Approximate values from a learned model (not simulated directly):

Na4SeO5 (C2/c), at 300 K
functional: ML-r2SCAN meta-GGA
lattice thermal diffusivity: 1.0 mm²/s

a-Ag–Zr–Te–S (40 at.% Ag, 15 at.% Zr, 7 at.% Te and 38 at.% S)
functional: ML-r²SCAN+rVV10
remark: a learned potential made the glass
mean coordination: 6